Estimates for ideal, clean interfaces

ZrRh3(111) deposited on LiO(0001) | ML-predicted r2SCAN+rVV10 (remark: this method failed a lab check: work of separation) | work of separation 3.91 J/m²
Fddd TiGe2(010) on F-43m AlSb(110) | ML-predicted r2SCAN+rVV10 (remark: this method failed a lab check: work of separation) | work of separation 1.13 J/m²
Sr2TiO4(001) deposited on La3TaO7(100) | ML-predicted r2SCAN+rVV10 | work of separation 0.91 J/m²
ZrB12(110) deposited on RuAl(110) | ML-predicted r2SCAN+rVV10 | work of separation 4.68 J/m²
LaPt2(111) deposited on YMg(111) | ML-predicted r2SCAN+rVV10 | work of separation 3.14 J/m²
C2/m As2Te3(201) on P42/mnm ZnF2(100) | ML-predicted r2SCAN+rVV10 | work of separation 0.27 J/m²
Co2Si(001) deposited on Sr3SnO(100) | ML-predicted r2SCAN+rVV10 | work of separation 2.11 J/m²
PtSb(10-10) deposited on Ba2MgWO6(100) | ML-predicted r2SCAN+rVV10 (remark: this method failed a lab check: work of separation) | work of separation 0.75 J/m²
HfN(100) deposited on Ti3SiC2(10-12) | ML-predicted r2SCAN+rVV10 | work of separation 3.12 J/m²
ScAlO3(001) deposited on InGaAs2(100) [zincblende (110)] | ML-predicted r2SCAN+rVV10 | work of separation 0.87 J/m²
ruthenium diboride-structured RuB2(110)/Au(001) interface | ML-predicted r2SCAN+rVV10 (remark: this method has passed no lab check, and failed one on pairs that react) | work of separation 2.95 J/m²
Al(100) deposited on ZrSi(111) | ML-predicted r2SCAN+rVV10 | work of separation 2.16 J/m²
Fm-3m PbSe(100) on C2/m AlNbO4(110) | ML-predicted r2SCAN+rVV10 | work of separation 0.53 J/m²
Pcca BiGaO3(001) on Pnma GdGaO3(100) | ML-predicted r2SCAN+rVV10 | work of separation 1.84 J/m²
P42/nmc ZrO2(001) on Ama2 Sr2GeSe4(010) | ML-predicted r2SCAN+rVV10 | work of separation 0.72 J/m²
In(001) deposited on Ta5N6(10-10) | ML-predicted r2SCAN+rVV10 | work of separation 2.24 J/m²
Ba3SnO(100) deposited on Ca(100) | ML-predicted r2SCAN+rVV10 | work of separation 1.24 J/m²
LaYO3(001) deposited on SiC(110) [F-43m] | ML-predicted r2SCAN+rVV10 | work of separation 2.47 J/m²
Bi2Ru2O7(110) deposited on Ta3Al2C(110) | ML-predicted r2SCAN+rVV10 | work of separation 4.72 J/m²
P42/mnm IrO2(110) on Pnnm Pd2B(010) | ML-predicted r2SCAN+rVV10 | work of separation 2.62 J/m²
RuB2(001) deposited on Ti(10-11) | ML-predicted r2SCAN+rVV10 | work of separation 5.61 J/m²
Fm-3m HfN(100) on Pnma PdGe(101) | ML-predicted r2SCAN+rVV10 | work of separation 2.35 J/m²
Pt2Si(112) deposited on V3Ge(110) | ML-predicted r2SCAN+rVV10 | work of separation 4.62 J/m²
NiSi2(110) deposited on InTaO4(110) | ML-predicted r2SCAN+rVV10 (remark: this method failed a lab check: work of separation) | work of separation 1.37 J/m²